Estimates for ideal, clean interfaces

1. Tc(10-11)/Ru(10-10) junction: surrogate r2SCAN+rVV10 ideal work of separation 5.84 J/m²
2. Fe(110)/Ti-terminated TiB₂(0001) (aluminium diboride structure) interface: surrogate r2SCAN+rVV10 (remark: this method has passed no lab check, and failed one on pairs that react) ideal work of separation 5.2 J/m²
3. FeCo(110)/TiGa₃(101) junction: surrogate r2SCAN+rVV10 ideal work of separation 3.83 J/m²
4. YNi₂(100)/LuRh₂(110) junction: surrogate r2SCAN+rVV10 ideal work of separation 3.56 J/m²
5. Fm-3m Cu(100) on I-42d CaGeN2(001): surrogate r2SCAN+rVV10 (remark: this method failed a lab check: work of separation) ideal work of separation 1.9 J/m²
6. ZrW₂(100)/Li₂Se(111) junction: surrogate r2SCAN+rVV10 (remark: this method failed a lab check: work of separation) ideal work of separation 1.5 J/m²
7. Ta₂O₅(100)/K₃P(10-10) junction: surrogate r2SCAN+rVV10 ideal work of separation 0.77 J/m²
8. CrO₂(101)/ZnTiO₃(0001) junction: surrogate r2SCAN+rVV10 (remark: this method failed a lab check: work of separation) ideal work of separation 1.1 J/m²
9. TmMg(100)/HoNiSb(110) junction: surrogate r2SCAN+rVV10 (remark: this method failed a lab check: work of separation) ideal work of separation 2.38 J/m²
10. Pbam Ti9Se2(100) on I4/mmm Y2BiO2(101): surrogate r2SCAN+rVV10 ideal work of separation 2.43 J/m²
11. Cs₂O(0001)/Rb₂SnCl₆(110) junction: surrogate r2SCAN+rVV10 ideal work of separation 0.29 J/m²
12. Mo₃Al₂C(110)/Ca(110) junction: surrogate r2SCAN+rVV10 ideal work of separation 2.48 J/m²
13. Pt₂Si(101)/Mo₃Ga(111) junction: surrogate r2SCAN+rVV10 ideal work of separation 4.46 J/m²
14. TiRu(111)/Ta₂Ni(110) junction: surrogate r2SCAN+rVV10 ideal work of separation 5.08 J/m²
15. hexagonal C(0001)/SiO₂(110) [I-42d] junction: surrogate r2SCAN+rVV10 (remark: this method failed a lab check: work of separation) ideal work of separation 0.25 J/m²
16. P63/mmc Mg(10-11) on Cmcm ScSi(001): surrogate r2SCAN+rVV10 ideal work of separation 1.62 J/m²